Output of a DFT surrogate for materials that may not exist

When Y10In3Bi3 (P-62m) is calculated with ML-r2SCAN meta-GGA, the elastic stiffness constant C12 is 41 GPa.
We ran ML-r2SCAN meta-GGA on Zn2FeAsO6 (C2/c) and found that its glass limit of κ_lat is 1.55 W/mK.
We ran ML-r2SCAN meta-GGA on InHf4N2S (Imma) and found that its plasmonic figure of merit −ε′/ε″ at 633 nm is 0.05.
When CsMo3I3Cl4 (P-31c) is calculated with ML-r2SCAN+U+rVV10, the elastic stiffness constant C12 is 8 GPa.
We ran ML-r2SCAN+rVV10 on Mg2RhBi5 (Cmcm) and found that its resistivity–mean free path product along the worst axis is 36.3 ×10⁻¹⁶ Ω m².
When Ca6MnN5 (P63/mcm) is calculated with ML-r2SCAN meta-GGA, the maximum spin moment within an atomic sphere is 1.60 μ_B.
When Ba6Co7Ru7W4 (R-3m) is calculated with ML-r2SCAN meta-GGA, the elastic modulus (E) is 60 GPa.
We ran ML-r2SCAN+rVV10 on ZnP (C2/m) and found that its estimated smallest direct band-gap energy E_g,dir is 0.78 eV.
We ran ML-r2SCAN+rVV10 on Rb20BaS7Cl50 (P2) and found that its frequency of the uppermost LO branch as q → 0 is 459 cm⁻¹.
When MgFe3Nb8O24 (P1) is calculated with ML-r2SCAN+U, the ρ_calc is 5.03 g/cm3.
We ran ML-r2SCAN+U on ZnFeIn2F6 (Fm-3m) and found that its glass limit of κ_lat is 0.85 W/mK.
When K4VP2S9 (Pna21) is calculated with ML-r2SCAN+rVV10, the magnetisation μ_0M is 0.025 T.
We ran ML-r2SCAN meta-GGA on ScKIr4Al2 (P31m) and found that its interband imaginary permittivity ε″ at 1.5 eV is 17.1.
We ran ML-r2SCAN meta-GGA on LaAgZnSn (Cmmm) and found that its elastic stiffness constant C66 is 35.2 GPa.
When Ag3SbS4 (Pmn21) is calculated with ML-HSE06 hybrid DFT, the estimated band gap with SOC is 1.22 eV.
We ran ML-r2SCAN+rVV10 on Zn18As2IrN3 (P4/mmm) and found that its spectral width of the indefinite-permittivity range is 0.000 eV.